Estimates from a network trained on simulations for possibly hypothetical materials (not simulated directly).

Q: What does ML-r²SCAN and r²SCAN+rVV10 give for Rb2CeAg2S4 [C2/m, No. 12]?
A: The static dielectric constant is 13.

Task: estimate the ML-HSEsol result for CdGeP2 [I-42d, No. 122].
Answer: static dielectric constant 12

Q: What does ML-r²SCAN+U and HSE06 give for Ag2CuMnO4 [P2/m, No. 10]?
A: The static dielectric constant is 11.

Task: estimate the ML-r2SCAN result for SrSi2P2 [P4_2mc, No. 105].
Answer: static dielectric constant 16

Q: What does ML-r2SCAN give for Na2Ti2VPO10 [Pmmn, No. 59]?
A: The static dielectric constant is 17.

Q: What does ML-r2SCAN give for ScZrNbO6 [P-43m, No. 215]?
A: The static dielectric constant is 60.

Task: estimate the ML-r²SCAN+U, with HSE06's ε∞ result for Gd2MgTiO6 [Cm, No. 8].
Answer: static dielectric constant 21

Task: estimate the ML-r²SCAN+U and HSE06 result for BaGaF5 [P21/c].
Answer: static dielectric constant 9

Task: estimate the ML-HSE06 result for RaBe2Si2O7 [Pmn2_1, No. 31].
Answer: static dielectric constant 9

Task: estimate the ML-r2SCAN result for CdSeO4 [Cmcm, No. 63].
Answer: static dielectric constant 8

Q: What does ML-r2SCAN give for BaDy2MgO5 [Immm, No. 71]?
A: The static dielectric constant is 23.

Task: estimate the ML-r²SCANh result for Cd2GeS4 [I-4].
Answer: static dielectric constant 9

Q: What does ML-r2SCAN give for ScGaO3 [R3c, No. 161]?
A: The static dielectric constant is 18.

Q: What does ML-r²SCAN+U and HSE06 give for Fe2VO3(PO4) [Cm, No. 8]?
A: The static dielectric constant is 13.

Task: estimate the ML-r²SCAN+U and HSE06 result for Mn2CrSbO6 [P2_1, No. 4].
Answer: static dielectric constant 15

Q: What does ML-r2SCAN give for Ba3Mg2Cu2P4 [P-3m1, No. 164]?
A: The static dielectric constant is 18.

Q: What does ML-r2SCAN give for CePu4O10 [Pm, No. 6]?
A: The static dielectric constant is 25.

Task: estimate the ML-r2SCAN result for CaZn(VO4)(OH) [P212121].
Answer: static dielectric constant 12

Task: estimate the ML-r2SCAN result for Zn2As2O7 [P2_1/c, No. 14].
Answer: static dielectric constant 11

Q: What does ML-r2SCAN give for Na2ZnF4 [R-3]?
A: The static dielectric constant is 5.1.

Task: estimate the ML-r²SCAN+rVV10 result for Na2CdI4 [I-42m, No. 121].
Answer: static dielectric constant 5.7

Task: estimate the ML-r2SCAN result for RbNdO2 [P63/mmc].
Answer: static dielectric constant 16

Task: estimate the ML-r²SCAN and HSE06 result for As6NiO12 [R-3].
Answer: static dielectric constant 9

Q: What does ML-HSE06 give for Hf2Ni2Sn3O13 [P2221]?
A: The static dielectric constant is 16.